{"compound": "ZrO2", "space_group": "Fm-3m", "system": "(331) surface, from the bulk band edges", "method": "ML-HSE06 hybrid DFT", "conduction band minimum below the vacuum level [eV]": 1.94}
{"compound": "Be2P3SbSn2(100) surface", "space_group": "No. 5", "system": "from the bulk band edges", "method": "ML-r2SCAN+rVV10", "conduction band minimum below the vacuum level [eV]": 4.39}
{"compound": "Ag2CdOSe3Si(22-1) surface", "space_group": "No. 8", "system": "from the bulk band edges", "method": "ML-r2SCAN+rVV10", "conduction band minimum below the vacuum level [eV]": 4.74}
{"compound": "MgO", "space_group": "Fm-3m", "system": "(110) surface, from the bulk band edges", "method": "ML-r2SCAN+U", "conduction band minimum below the vacuum level [eV]": 0.16}